Machine-learning estimates, not calculations

GaN, complex formed by Sn replacing Ga and interstitial Ni by ML-HSE06 hybrid DFT => binding energy (positive if they attract) (Fermi level at mid-gap) -0.23 eV
diamond cubic Si in Fd-3m, Ag on Si's site next to Bi on Si's site by surrogate HSE06 hybrid DFT => binding energy (positive if they attract) (Ag_Si(-1) + Bi_Si(+1) → Ag_Si–Bi_Si(0)) 0.84 eV
monoclinic HfO2, complex formed by Be replacing Hf and Mg replacing Hf by ML-estimated HSE06 hybrid DFT => binding energy (positive if they attract) (between neutral defects) 1.46 eV
α-Al2O3 in R-3c, no. 167, complex formed by Fe replacing Al and interstitial Na by ML-HSE06 hybrid DFT => binding energy (positive if they attract) (Fe_Al(0) + Na_i(+1) → Fe_Al–Na_i(+1)) 0.15 eV
baddeleyite (ZrO2), complex formed by F replacing O and Mo replacing Zr by ML-HSE06 hybrid DFT => binding energy (positive if they attract) (F_O(+1) + Mo_Zr(+1) → F_O–Mo_Zr(+2)) -0.24 eV
4H-SiC, complex formed by La replacing Si and Sc replacing Si by ML-estimated HSE06 hybrid DFT => binding energy (positive if they attract) (La_Si(-1) + Sc_Si(-1) → La_Si–Sc_Si(-2)) -0.35 eV
GaAs, complex formed by Al replacing Ga and interstitial Cu by ML-predicted HSE06 hybrid DFT => binding energy (positive if they attract) (between neutral defects) 0.07 eV
rhombohedral LaAlO3 in R-3c, W on Al's site next to interstitial Mn by surrogate HSE06 hybrid DFT => binding energy (positive if they attract) (W_Al(+3) + Mn_i(+3) → W_Al–Mn_i(+6)) -1.35 eV
monoclinic Ga2O3, complex formed by Fe replacing Ga and Fe replacing Ga by ML-estimated HSE06 hybrid DFT => binding energy (positive if they attract) (Fermi level at the host's own trapped hole's level) -0.28 eV
beta-Si3N4, complex formed by Ta replacing Si and Ta replacing Si by surrogate HSE06 hybrid DFT => binding energy (positive if they attract) (Ta_Si(0) + Ta_Si(0) → Ta_Si–Ta_Si(0)) 1.32 eV
AlN, complex formed by Ag replacing Al and Sc replacing Al by ML-estimated HSE06 hybrid DFT => binding energy (positive if they attract) (Ag_Al(-2) + Sc_Al(0) → Ag_Al–Sc_Al(-2)) 0.11 eV
C-type Y2O3, complex formed by Cd replacing Y and interstitial N by ML-predicted HSE06 hybrid DFT => binding energy (positive if they attract) (Cd_Y(-1) + N_i(0) → Cd_Y–N_i(-1)) 0.52 eV
InGaZnO4 in P2/m, no. 10, complex formed by interstitial Mn and the O self-interstitial, chemically ordered alloy by estimated HSE06 hybrid DFT => binding energy (positive if they attract) (Mn_i(+1) + O_i(-2) → Mn_i–O_i(-1)) 1.52 eV
ZnO, complex formed by Ga replacing Zn and interstitial Cu by ML-predicted HSE06 hybrid DFT => binding energy (positive if they attract) (Fermi level at mid-gap) -0.53 eV
c-In2O3, complex formed by Mo replacing In and an O vacancy defect by ML-estimated HSE06 hybrid DFT => binding energy (positive if they attract) (Mo_In(+3) + v_O(+2) → Mo_In–v_O(+5)) -1.91 eV
tetragonal GeO2, complex formed by Mg replacing Ge and W replacing Ge by estimated HSE06 hybrid DFT => binding energy (positive if they attract) (between neutral defects) 6.05 eV
2H-WSe2, complex formed by Hf replacing W and interstitial H by ML-HSE06 hybrid DFT => binding energy (positive if they attract) (Fermi level at the valence band's top) 0.54 eV
h-BN in P63/mmc, Ga on N's site next to In on B's site by ML-predicted HSE06 hybrid DFT => binding energy (positive if they attract) (between neutral defects) 1.57 eV
molybdenite (MoS2) in P63/mmc, no. 194, complex formed by C replacing S and Ge replacing Mo by ML-predicted HSE06 hybrid DFT => binding energy (positive if they attract) (C_S(0) + Ge_Mo(-1) → C_S–Ge_Mo(-1)) 0.62 eV
C in Fd-3m, no. 227, complex formed by a substitutional Mg atom and interstitial Na by ML-estimated HSE06 hybrid DFT => binding energy (positive if they attract) (Mg_C(0) + Na_i(+1) → Mg_C–Na_i(+1)) 2.14 eV
low quartz (SiO2), complex formed by F replacing O and Sc replacing Si by ML-HSE06 hybrid DFT => binding energy (positive if they attract) (F_O(+1) + Sc_Si(0) → F_O–Sc_Si(+1)) 1.55 eV
wurtzite BeO in P63mc, Si on Be's site next to interstitial Cr by ML-predicted HSE06 hybrid DFT => binding energy (positive if they attract) (Fermi level at the conduction band's bottom) 0.74 eV
diamond-cubic Ge in Fd-3m, vacancy of Ge next to interstitial Fe by estimated HSE06 hybrid DFT => binding energy (positive if they attract) (v_Ge(-2) + Fe_i(+1) → v_Ge–Fe_i(-1)) 1.79 eV
ordered Hf0.5Zr0.5O2 in Pc, no. 7, complex formed by Al replacing Zr and Sr replacing Zr, chemically ordered alloy by estimated HSE06 hybrid DFT => binding energy (positive if they attract) (Al_Zr(-1) + Sr_Zr(-2) → Al_Zr–Sr_Zr(-3)) 0.09 eV